Properties predicted by machine learning for real and hypothetical materials

Crystal  Space group  Case  Functional  Remark  Ionization energy [eV]
Ho4Ba3O9 (11-20) surface  R32  from the bulk band edges  ML-r²SCAN  4f levels left out  3.74